Learned estimates of DFT results for possibly hypothetical materials (not simulated directly)

## trigonal MnSc₂Zn₆ [P3̄m1, No. 164]
ML-r2SCAN meta-GGA results
optical reflectivity R at 450 nm: 51 %

## tetragonal Al₃BaGa₄ [P4/mmm, No. 123]
ML-r2SCAN meta-GGA results
optical reflectivity R at 450 nm: 66 %

## La7GaCu3Au [I4mm]
ML-r2SCAN meta-GGA results
optical reflectivity R at 450 nm: 57 %

## hexagonal CuLa₃Pd₂Si₃ [P6̄2m, No. 189]
ML-r2SCAN meta-GGA results
optical reflectivity R at 450 nm: 47 %

## BaMgBe4Cu5Ag3 [P21]
ML-r2SCAN meta-GGA results
optical reflectivity R at 450 nm: 56 %

## tetragonal HfIr₂RbTa [I4̄m2, No. 119]
ML-r2SCAN meta-GGA results
optical reflectivity R at 450 nm: 39 %

## tetragonal Fe₄InMgRhZn [P4/mmm, No. 123]
ML-r2SCAN meta-GGA results
optical reflectivity R at 450 nm: 50 %

## tetragonal CaPtV₆ [P4/mmm, No. 123]
ML-r2SCAN meta-GGA results
optical reflectivity R at 450 nm: 54 %

## tetragonal Hf₃Ru₂Ta [P4/mmm, No. 123]
ML-r2SCAN meta-GGA results
optical reflectivity R at 450 nm: 48 %

## orthorhombic AlC₃Y₃ [Pmma, No. 51]
ML-r2SCAN meta-GGA results
optical reflectivity R at 450 nm: 37 %

## tetragonal Au₃La₂Sc [P4/mmm, No. 123]
ML-r2SCAN meta-GGA results
optical reflectivity R at 450 nm: 48 %

## Ba2Al3Cu9 [R3m]
ML-r2SCAN meta-GGA results
optical reflectivity R at 450 nm: 51 %

## HfFe5Ni8 [C2/m]
ML-r2SCAN meta-GGA results
optical reflectivity R at 450 nm: 59 %

## rhombohedral Rh₂Sn₅ [R3̄m, No. 166]
ML-r2SCAN meta-GGA results
optical reflectivity R at 450 nm: 56 %

## hexagonal Ni₁₇Pr₂ [P6₃/mmc, No. 194]
ML-r2SCAN meta-GGA results
optical reflectivity R at 450 nm: 59 %

## monoclinic Ca₃Sn₄Zn₂ [C2/m, No. 12]
ML-r2SCAN meta-GGA results
optical reflectivity R at 450 nm: 56 %

## hexagonal AgMgZn [P6₃/mmc, No. 194]
ML-r2SCAN meta-GGA results
optical reflectivity R at 450 nm: 76 %

## hexagonal STa [P6̄m2, No. 187]
ML-r2SCAN meta-GGA results
optical reflectivity R at 450 nm: 44 %

## tetragonal F₂Ga₄IrPd₃ [P4̄m2, No. 115]
ML-r2SCAN meta-GGA results
optical reflectivity R at 450 nm: 44 %

## orthorhombic PdS₄Sc₆ [Cmcm, No. 63]
ML-r2SCAN meta-GGA results
optical reflectivity R at 450 nm: 32 %

## ZnGa18Sn2Bi12 [R-3]
ML-r2SCAN meta-GGA results
optical reflectivity R at 450 nm: 73 %

## orthorhombic Ag₃La₂Pd [Pmm2, No. 25]
ML-r2SCAN meta-GGA results
optical reflectivity R at 450 nm: 44 %

## MgPt2Zn3 [P6/mmm]
ML-r2SCAN meta-GGA results
optical reflectivity R at 450 nm: 48 %

## tetragonal Pd₂PtSc₃ [P4/mmm, No. 123]
ML-r2SCAN meta-GGA results
optical reflectivity R at 450 nm: 21 %

## cubic MgNi₆O₈ [Fm3̄m, No. 225]
ML-r2SCAN meta-GGA results
optical reflectivity R at 450 nm: 18 %

## monoclinic AgCaGe₂Rh [C2/m, No. 12]
ML-r2SCAN meta-GGA results
optical reflectivity R at 450 nm: 42 %

## tetragonal AuGdPt₅Sc₄Si₂ [I4/mmm, No. 139]
ML-r2SCAN meta-GGA results
optical reflectivity R at 450 nm: 44 %

## orthorhombic Be₂C₄Fe₂NbSc [Pca2₁, No. 29]
ML-r2SCAN meta-GGA results
optical reflectivity R at 450 nm: 44 %

## monoclinic Hf₄InNi₃Pt₁₂Si₄ [C2/m, No. 12]
ML-r2SCAN meta-GGA results
optical reflectivity R at 450 nm: 51 %

## orthorhombic AlNd₂Rh₄Sn₂Zn [Immm, No. 71]
ML-r2SCAN meta-GGA results
optical reflectivity R at 450 nm: 49 %

## tetragonal Bi₁₅LiS₈Te₂ [I4₁/amd, No. 141]
ML-r2SCAN meta-GGA results
optical reflectivity R at 450 nm: 55 %

## tetragonal Ge₄MnRu₅ [P4/mmm, No. 123]
ML-r2SCAN meta-GGA results
optical reflectivity R at 450 nm: 48 %